Surrogate-model predictions

According to surrogate HSE06, the La_Y-Ti_Y complex in bixbyite Y2O3 has an energy lowering upon pairing, La_Y(0) + Ti_Y(+1) → La_Y–Ti_Y(+1) of 0.21 eV.
At the ML-estimated HSE06 level, a complex of a missing aluminum atom and an O_i interstitial in α-Al2O3 shows a defect-pair binding energy for v_Al(-3) + O_i(0) → v_Al–O_i(-3) of 0.81 eV.
According to surrogate HSE06, the Ca_Ga-Hf_Ga complex in wurtzite GaN [P63mc] has a binding energy of the neutral pair of 3.28 eV.
According to surrogate HSE06, P on the O sublattice as a nearest neighbour of the B_Zn substitutional defect in crystalline InGaZnO4, with Ga and Zn ordered in rows has a pair binding energy at total charge +4 of 0.47 eV.
According to ML-HSE06, the In-on-B substitution and C at a site normally held by N on neighbouring sites in c-BN has a binding energy, neutral complex from neutral partners of 0.68 eV.
At the ML-predicted HSE06 level, the Ba-on-Hf substitution as a nearest neighbour of interstitial Ni in monoclinic HfO2 shows a neutral complex dissociation energy of 3.92 eV.
According to surrogate HSE06, an extra Co atom between lattice sites with the V_P defect as its nearest neighbour in zinc-blende GaP [F-43m] has an energy gain upon v_P(+1) + Co_i(+1) → v_P–Co_i(+2) of 0.48 eV.
According to ML-predicted HSE06, the 1NN complex of substitutional Sn on the Si site with Ti on the Si sublattice in silicon has a binding energy when E_F lies at the valence band's top of 0.08 eV.
According to surrogate HSE06, Cu at a site normally held by Ga with a vacancy left by a missing In atom as its nearest neighbour in CuAu-I ordered InGaAs2 (an ordered alloy) has a fixed-charge binding energy (q = 0) of 0.81 eV.
According to estimated HSE06, the Mg_Sn-H_i complex in rutile SnO2 has a binding energy for E_F pinned at mid-gap of 1.41 eV.
At the ML-HSE06 level, Al on Ge's site next to Ba on Ge's site in quartz-type GeO2 shows a binding energy of the -2 complex of 0.21 eV.
At the estimated HSE06 level, Re on Ga's site next to a vacancy of Ga in β-Ga2O3 [C2/m] shows a fixed-charge binding energy for Re_Ga(+3) + v_Ga(-1) → Re_Ga–v_Ga(+2) of 2.48 eV.
At the ML-predicted HSE06 level, the 1NN complex of the Ca_Ga substitutional defect with Na at a site normally held by Ga in zinc-blende GaSb shows a fixed-charge binding energy (q = 0) of 0.32 eV.
At the surrogate HSE06 level, a complex of a Mg_In substitution and a Co interstitial in cubic In2O3 shows a binding energy (positive if they attract) (Mg_In(0) + Co_i(+2) → Mg_In–Co_i(+2)) of 1.61 eV.
At the ML-HSE06 hybrid DFT level, a sulfur atom occupying a nitrogen lattice site neighboring a vanadium interstitial in beta-Si3N4 shows a binding energy E_b for (S_{N}-vanadium_{i})^3+ from S_{N}^+ + vanadium_{i}^2+ (> 0 is attractive) of -1.31 eV.
According to ML-HSE06, Cl at an As site next to Si replacing an As atom in zinc-blende GaAs has a binding energy with pair and constituents neutral of 1.37 eV.
According to surrogate HSE06, a complex of substitutional C on the W sublattice and P on the W site in bulk 2H-WSe2 has a complex binding energy for total charge -2 of -0.21 eV.
At the estimated HSE06 level, C on the O sublattice with the Sb-on-Cu substitution as its nearest neighbour in cuprite Cu2O shows a binding energy (positive if they attract) (C_O(-1) + Sb_Cu(+1) → C_O–Sb_Cu(0)) of 2.41 eV.
At the surrogate HSE06 level, Ta on Al's site next to a vacancy of N in wurtzite AlN shows an energy released by the reaction Ta_Al(0) + v_N(-2) → Ta_Al–v_N(-2) of 3.57 eV.
According to estimated HSE06, a Cu_i interstitial beside Ca on the Zr site in zircon (ZrSiO4) has an energy released by the reaction Ca_Zr(-2) + Cu_i(+1) → Ca_Zr–Cu_i(-1) of 1.14 eV.
At the ML-predicted HSE06 level, N occupying one As site as a nearest neighbour of a single P atom replacing B in zinc-blende BAs shows a neutral binding energy of 1.75 eV.
According to estimated HSE06, a nearest-neighbor pair of Si at a C site and Bi replacing a C atom in diamond (C) has a pair binding energy at total charge +2 of -1.61 eV.
According to ML-predicted HSE06, interstitial Be adjacent to substitutional N on the Ge site in diamond-cubic Ge [Fd-3m] has a neutral binding energy of 1.98 eV.
At the ML-HSE06 level, a complex of substitutional fluorine on the sulfur sublattice and a Co_i interstitial in zinc-blende ZnS shows a binding energy (positive if they attract) (F_S(-1) + Co_i(0) → F_S–Co_i(-1)) of 1.23 eV.
At the ML-estimated HSE06 level, the C_Sr-Zr_Ti pair in tetragonal SrTiO3 shows a complex binding energy with E_F at mid-gap of 0.21 eV.
At the ML-HSE06 level, one Hf atom in place of a host Ti atom and one Sc atom in place of a host Ti atom on neighbouring sites in anatase TiO2 shows a stabilization energy of the pair in Hf_Ti(0) + Sc_Ti(+1) → Hf_Ti–Sc_Ti(+1) of 0.03 eV.
According to ML-HSE06, Zr substituting for Hf next to Sc on the Hf sublattice in HfZrO4 [Pc] (an ordered alloy) has a binding energy (positive if they attract) (Sc_Hf(0) + Zr_Hf(0) → Sc_Hf–Zr_Hf(0)) of 0.03 eV.
At the ML-estimated HSE06 level, interstitial F directly beside one Cr atom in an interstitial position in α-quartz SiO2 shows a binding energy of the complex formed via Cr_i(+2) + F_i(-1) → Cr_i–F_i(+1) of 3.08 eV.
According to ML-estimated HSE06, a single H interstitial and substitutional Ge on the Si site on neighbouring sites in 3C-SiC has a binding energy (Fermi level at the conduction band's bottom) of -0.09 eV.
At the ML-predicted HSE06 level, Be substituting for Sc with N substituting for O as its nearest neighbour in bixbyite Sc2O3 shows a pair binding energy (Be_Sc(-1) + N_O(+4) → Be_Sc–N_O(+3)) of 3.22 eV.
At the surrogate HSE06 level, a nearest-neighbor pair of a Te interstitial and Ge at a Zn site in ZnTe [F-43m] shows a E_B (neutral) of 0.56 eV.
At the surrogate HSE06 level, chlorine in place of one oxygen atom paired with titanium substituting for zinc in wurtzite ZnO [P63mc] shows a binding energy of the neutral pair of -0.77 eV.